Formula, Theory, Remark, Result
"interface between Sb3Ti and amorphous Al2O3, with 7 interfacial O atoms per nm²", ML-r2SCAN meta-GGA, a learned potential made the glass; this method failed a lab check, effective work function of the metal on the dielectric 5.1 eV
melt-quenched amorphous silicon zirconium boron oxide (Si0.63Zr0.25B0.12O1.94), ML-r2SCAN with HSE06's shift, a learned potential made the glass; this method failed a lab check, estimated E_Tauc 5.9 eV